ML-r2SCAN gives Mg3Sc2Ti2Si4N12 (space group C2/c) (at 300 K) an isochoric heat capacity of 2.6 MJ/(m³ K).

ML-HSE06 predicts that LaNa$_2$O$_4$Y (space group P2/m, #10) has an estimated least direct gap of 5.4 eV.

ML-r2SCAN predicts that InSeSr (space group Imm2, #44) has a reflectance (450 nm) of 32 %.

ML-r2SCAN gives LaNb$_6$Sn$_5$ (space group R-3m, #166) a reflectance (633 nm) of 51 %.

ML-r²SCAN shifted to the HSE06 gap gives BiIO$_2$Sr (space group Cmcm, #63) a refractive index at long wavelengths of 2.1.

ML-r²SCAN+SOC gives Cu$_6$NbTe$_8$V (space group P-42m, #111) a r2SCAN gap with the coupling of 0.7 eV.

ML-r²SCAN+rVV10 predicts that BeErRbTe$_3$ (space group Cmcm, #63) (at 300 K) has a lattice thermal diffusivity of 1.1 mm²/s.

ML-r2SCAN predicts that N$_6$O$_2$RhRu$_3$Ti$_3$Y (space group C2, #5) has a lead of parallel spins over the best other order of -1 meV per magnetic atom.